Learned estimates of DFT results for materials that may not exist.

Calculations on monoclinic Ra2MoIr (space group C2/m) with ML-DFT-r2SCAN yield a ρ(300 K) of 63 uOhm cm.
With ML-DFT-r2SCAN, we obtain for orthorhombic Y2InO4Br (space group Cmcm) (for T = 300 K) a κ_lat without phonon-isotope scattering of 5.6 W/m·K.
With ML-r²SCAN with HSE06 band edges, we obtain for ZrOs2 on diamond(111) (remark: this method failed a lab check) an n-SBH of 4.01 eV.
Calculations on In0.9375Ga0.0625As0.625P0.375/AlAs0.25P0.75 on GaAs0.5Sb0.5(001) with ML-HSE06 + spin-orbit coupling (remark: this method failed a lab check) yield a VBM of In0.9375Ga0.0625As0.625P0.375 relative to AlAs0.25P0.75 of 0.48 eV.
With ML-DFT-r2SCAN, we obtain for the (20-21) surface of hexagonal Mn3Ag9V (space group P63/mmc) a specific surface energy of 1.16 J m⁻².
With ML-DFT-r2SCAN, we obtain for tetragonal TlLiMnSe2 (space group I-4m2) a CBM effective mass of 0.68 mₑ.
Calculations on a β-Al0.5In0.25Ga1.25O3/β-Al0.75In0.25GaO3 heterostructure grown on β-AlGaO3(001) with an ML model of a dielectric-dependent hybrid + spin-orbit coupling (remark: this method failed a lab check) yield a VBM of β-Al0.5In0.25Ga1.25O3 relative to β-Al0.75In0.25GaO3 of 0.10 eV.
Calculations on orthorhombic Y6MgRu2 (space group Immm) with ML-DFT-r2SCAN yield a ρ(300 K) of 174 uOhm cm.
With ML-DFT-r2SCAN, we obtain for beta-LaB5O9 a CBM effective mass of 47 mₑ.
With ML-r²SCAN+rVV10 with HSE06 band edges, we obtain for P63/mmc NbSe2(0001) on R-3m Al4C3(0001) (remark: this method failed a lab check) an n-SBH of 1.73 eV.
Calculations on monolayer SnS on NiSi2(110) with ML-r²SCAN+rVV10 yield a work per unit area to rigidly separate the interface of 0.62 J m⁻².
Calculations on a single Al ↔ P site swap in tetragonal LaAlP (space group I4mm) (charge: 0) with ML-DFT-r2SCAN yield a formation energy of a close antisite pair of 1.32 eV.